Calculated results with some random noise added

Within approximate HSE06, the (C_O + Hf_Ga) complex in beta-gallium oxide in C2/m is found to have a binding energy (positive if they attract) (between neutral defects) of 0.02 eV.

Within approximate HSE06, the (Sn_Si + H_i) complex in alpha-quartz silica is found to have a binding energy (positive if they attract) (Sn_Si(0) + H_i(+1) → Sn_Si–H_i(+1)) of 0.39 eV.